| Crystal | Functional | Remark | W_sep [J/m²] |
|---|---|---|---|
| bilayer MgP2O4 | ML-r2SCAN+rVV10 | this method failed a lab check | 0.296 |
| double-layer Cd2WS4 | ML-r2SCAN+rVV10 | this method failed a lab check | 0.346 |
| double-layer FeCl3 | ML-r2SCAN+rVV10 | this method failed a lab check | 0.192 |
| double-layer La2SeS2 | ML-r2SCAN+rVV10 | this method failed a lab check | 0.332 |
| double-layer TlSiTe3 | ML-r2SCAN+rVV10 | this method failed a lab check | 0.307 |
| bilayer NbOTe2 | ML-r2SCAN+rVV10 | this method failed a lab check | 0.347 |
| bilayer TaNi2S2 | ML-r2SCAN+rVV10 | this method failed a lab check | 0.379 |
| double-layer ZrTiS4 | ML-r2SCAN+rVV10 | this method failed a lab check | 0.296 |
| double-layer NiSO3 | ML-r2SCAN+rVV10 | this method failed a lab check | 0.326 |
| double-layer Sr2FeO3I | ML-r2SCAN+rVV10 | this method failed a lab check | 0.295 |
| double-layer TiOBr | ML-r2SCAN+rVV10 | this method failed a lab check | 0.232 |
| double-layer CrTe3 | ML-r2SCAN+rVV10 | this method failed a lab check | 0.417 |
| double-layer NiCl2O4 | ML-r2SCAN+rVV10 | this method failed a lab check | 0.285 |
| double-layer ZrTe5 | ML-r2SCAN+rVV10 | this method failed a lab check | 0.270 |
| double-layer ZrF4 | ML-r2SCAN+rVV10 | this method failed a lab check | 0.452 |
| bilayer Mg3Ge4O10(OH)2 | ML-r2SCAN+rVV10 | this method failed a lab check | 0.316 |